ML estimates:

ML-r2SCAN meta-GGA gives intermetallic Ni2CuPd4 (#139) a ΔE_f of 0.00 eV/atom.
ML-r2SCAN+rVV10 with HSE06 band edges predicts that an AuIn2(111) contact to 1L BiOCl (remark: this method failed a lab check) has a Schottky barrier height for electrons of -0.29 eV.
ML-r2SCAN meta-GGA predicts that Mg2BN2I (C2/c) has an ion-clamped dielectric constant of 3.83.
ML-r2SCAN, quasi-harmonic to first order predicts that AsBeCaP (#11) has an average linear CTE at 300 K (r2SCAN) of 12.4 ×10⁻⁶ K⁻¹.
ML-r2SCAN meta-GGA predicts that the (20-1) face of scandium zirconium telluride (ScZr2Te4) (#12) has a surface energy γ of 0.31 J/m2.
ML-r2SCAN+rVV10 predicts that amorphous Hf69Si22N9 oxide (remark: a learned potential made the glass) has a mass per unit volume of 7.38 g/cm^3.
ML-r2SCAN meta-GGA gives the intermetallic MnCo (100) surface (#123) a work function Φ of 3.98 eV.
ML-r2SCAN and r2SCAN+rVV10 gives SeTeZn2 (#160) a static ε_r of 10.1.
ML-HSE06 hybrid DFT gives the O vacancy (VO) in Li4Nb3O12P (#146) (remark: further charges may be stable) an ε(+1/0) − E_v of 4.40 eV.
ML-r2SCAN meta-GGA gives the (001) surface of KAl6As5Te2 (P-4m2) a surface energy γ of 0.37 J/m2.
ML-HSE06 hybrid DFT gives cobalt copper phosphide (CoCu8P8) (#146) a predicted band gap of 0.00 eV.
ML-r2SCAN+U predicts that CrFGdO4 (#1) has a ΔE_f of -2.77 eV/atom.
ML-r2SCAN+rVV10 with HSE06 band edges predicts that interstitial Se in AuAlGeSe4 (I-4) (in the growth that favours it most) (remark: further charges may be stable) has a defect formation energy at mid-gap of 1.65 eV.
ML-r2SCAN meta-GGA gives the BaCsNaO7V2 (001) surface (#14) (from the bulk band edges) an ionization energy of 5.92 eV.
ML-r2SCAN+rVV10 predicts that the (3-1-21) face of lanthanum oxide (La2O3) (#148) has a surface energy γ of 1.01 J/m2.
ML-r2SCAN meta-GGA gives amorphous Al31As26Sr24Ta19 oxide (remark: a learned potential made the glass) a predicted energy gap including band tails of 3.95 eV.
ML-r2SCAN meta-GGA predicts that amorphous Al72Co28 oxide (remark: a learned potential made the glass) has a dielectric constant κ (static) of 9.9.
ML-r2SCAN+rVV10 gives a Cr(110) contact to 1L phosphorene an unrelaxed work of separation W_sep of 5.05 J/m2.
ML-r2SCAN meta-GGA gives Y2Th2Mn3Co9Si10 (Pmm2) a K_0 of 144 GPa.
ML-r2SCAN+rVV10 gives P-6m2 InSe(0001) on Fd-3m Si(110) (remark: this method failed a lab check) an interfacial work of separation of 0.56 J/m2.
ML-HSE06 hybrid DFT gives a substitutional Al impurity at the Si site (AlSi) in kesterite Ag2S4SiZn (remark: further charges may be stable) an ε(0/−1) − E_v of 0.19 eV.
ML-r2SCAN meta-GGA gives CdO7TiV2Zn2 (#44) a modulus of rigidity (G) of 53 GPa.
ML-r2SCAN+rVV10 predicts that amorphous Si20.5Ba10.9Al10.5O38.9N19.2 (remark: a learned potential made the glass) has a mass per unit volume of 3.71 g/cm^3.
ML-r2SCAN meta-GGA predicts that intermetallic Ta16Re12Mo4W (#8) has an unscreened plasma frequency of 4.79 eV.
ML-r2SCAN, from the Fermi surface gives RuB3 (Pmm2) an average unscreened plasma frequency of 4.71 eV.
ML-r2SCAN meta-GGA gives intermetallic Sr2MgAl2 (#71) a ΔE_f of -0.17 eV/atom.
ML-r2SCAN with HSE06 band edges predicts that the CaGe/AlGaAs2(001) contact (remark: this method failed a lab check) has a Schottky barrier height for electrons of 0.63 eV.
ML-r2SCAN+rVV10 gives amorphous Hf69Al19Si12 oxide (remark: a learned potential made the glass) a formation energy of -3.54 eV/atom.
ML-r2SCAN meta-GGA predicts that the AuO3Sb (011) surface (#62) (from the bulk band edges) has an ionization energy of 6.21 eV.
ML-r2SCAN+U+rVV10 gives Cl4Co3FeOS3 (#59) a CBM effective mass of 4.8 m₀.
ML-r2SCAN meta-GGA gives Ba2NpO4 (I4/mmm) a static ε_r of 26.9.
ML-r2SCAN+rVV10 gives SSeSr2 (#129) (for T = 300 K) a κ_lat without phonon-isotope scattering of 8.6 W/(m·K).